This document contains no calculations or measurements, only machine-learned estimates of what each named method would give. Some random noise has been added.

Our surrogate DFT-r2SCAN estimate of the relaxed work of separation for the NiAl(110)/B-ended ZrB2(0001) (aluminium diboride type) interface with 0.62 ML of O (remark: not checked against measurements) is 0.70 J/m².
For the separation energy per unit area (after relaxation, impurity kept on the side that minimizes the energy) of the Ru(0001)/Nb2O5(111) (B-type pentoxide type) junction incorporating 0.62 ML of S (remark: not checked against measurements), surrogate DFT-r2SCAN yields about 0.06 J/m².
For the Pd(001)/Li3PO4(010) (lithiophosphate type) boundary decorated with 3.4e14 S atoms per square centimetre (remark: this method failed a lab check: a work of adhesion's change between two substrates), we find the surrogate r2SCAN+rVV10 relaxed work of separation (impurity left on the energetically preferred surface) to be 0.4 J/m².
Entry for the interface between Li(110) and B-ended TiB2(0001) (aluminium diboride type) containing B at 10.1 atoms per nm² (remark: not checked against measurements): surrogate DFT-r2SCAN impurity-modified work of separation = about 2.9 J/m².
Estimated relaxed film-substrate work of separation for Au(001)/In2O3(110) (bixbyite structure) with Si at 5.5 atoms per nm² between film and substrate (remark: not checked against measurements) (surrogate DFT-r2SCAN): 1.5 J/m².
The table lists the surrogate DFT-r2SCAN film-substrate work of separation (including relaxation, with the impurity remaining on the surface where it is more stable) for an interface holding 4.9 atoms of Mg per square nanometre between Pt(001) and SiO2(101) (α-cristobalite structure) (remark: not checked against measurements) as about 0.4 J/m².
Using surrogate DFT-r2SCAN, we find that the relaxed separation energy per unit area for Pd(111) on ZnO(11-20) (wurtzite type) with an amount of O equivalent to 0.92 ML where the two meet (remark: not checked against measurements) is 0.41 J/m².
In this work, the relaxed separation work for the Bi(0001)/GaN(10-10) (wurtzite type) boundary decorated with H at a dose of 9.9e14 cm^-2 (remark: this method failed its lab check) at the surrogate r2SCAN+rVV10 level is about 0.4 J/m².
Surrogate DFT-r2SCAN | the Cr(110)/VN(110) (rock salt type) interface with S impurities at 4.2e14 cm⁻² (remark: not checked against measurements) | work of separation after relaxation | 0.95 J/m²
Based on surrogate DFT-r2SCAN, the relaxed separation work for RuAl(110) in contact with NbB(111) (CrB type) across an interface containing a sheet density of 4.9e14 C atoms per cm² (remark: not checked against measurements) is estimated at 3.7 J/m².
Entry for the Pd(001)-on-W-ended W2B(001) (CuAl2 type) interface carrying 4.9 S atoms per square nanometre (remark: not checked against measurements): surrogate DFT-r2SCAN relaxed work of separation = 2.2 J/m².
The predicted relaxed work of separation (impurity left on the energetically preferred surface) for a layer of TiN(001) on a substrate of CoSi(001) (FeSi type) with 5.2e14 atoms/cm² of B sandwiched between them (remark: this method has passed no lab check, and failed one on pairs that react), using surrogate r2SCAN+rVV10, is 2.35 J/m².
The table lists the surrogate DFT-r2SCAN relaxed separation work for the Bi(0001)/PtSi(111) (MnP type) interface after the addition of Al at 9.8 atoms per nm² (remark: not checked against measurements) as 0.6 J/m².
System: the Ru(0001)/B-ended HfB2(0001) (aluminium diboride type) interface with 6.7 atoms/nm² of Cl (remark: not checked against measurements); functional: surrogate DFT-r2SCAN; work of separation (relaxed, with the impurity staying on whichever surface gives the lower energy): 0.33 J/m².
